Machine-learning estimates for real and hypothetical materials:

ML-r²SCAN+rVV10 run on melt-quenched amorphous Ge18P63Sb19 (remark: a learned potential made the glass) finished: dens. = 3.87 g/cm3
ML-r²SCAN+rVV10 with HSE06 band edges run on GaTe monolayer on a TiTe2 electrode (remark: this method failed a lab check) finished: Schottky barrier height for electrons = 1.33 eV
ML-HSE06 run on CaMg2Se3 (space group I4/mmm) finished: estimated electronic band gap = 2.93 eV
ML-r²SCAN+rVV10 run on Tl3InCl6 (space group P42/m), (001) surface, from the bulk band edges finished: IP = 6.68 eV